The numbers that follow are not calculations or measurements: all are machine-learned estimates of what the specified method would give. Some random noise has been added.

Within the ML-predicted HSE06 approximation, the pair binding energy (neutral charge states, negative if unbound) for the Fe interstitial adjacent to a substitutional Hf atom in C takes the value about 3.41 eV.
Going by ML-predicted HSE06, the neutral-state binding energy for a complex of interstitial Al and P at a site normally held by O at nearest-neighbour separation in bixbyite In2O3 should be about 1.7 eV.
Checked the ML-predicted HSE06 pair binding energy (neutral charge states, negative if unbound) for the nearest-neighbour pair of the As-on-Si substitution and an extra O atom between lattice sites in Si2N2O (Cmc21) and got 3.7 eV.
Method: ML-predicted HSE06; property: pair stabilization energy (energy saved by combining two neutral defects into a neutral complex); structure: vanadium at an interstitial site as a nearest neighbour of substitutional Te on the O site in ZrSiO4; value: 0.66 eV.
The pairing energy (isolated neutral defects minus neutral pair, positive if bound) that ML-predicted HSE06 assigns to the Pt adatom next to Hf occupying one Mo site in monolayer MoSe2 is about 2.1 eV.
The ML-predicted HSE06 pair stabilization energy (energy saved by combining two neutral defects into a neutral complex) for the Fe_i defect adjacent to the Se-on-O substitution in α-Al2O3 is about 0.02 eV.
For Ba occupying one Si site and an extra Na atom between lattice sites side by side in SiC (F-43m) (remark: all defects neutral), we find the ML-predicted HSE06 defect-defect binding energy to be 2.5 eV.
The ML-predicted HSE06 pair binding energy for F at a site normally held by O adjacent to H at an interstitial site in quartz-type GeO2 (remark: all defects neutral) is 0.5 eV.
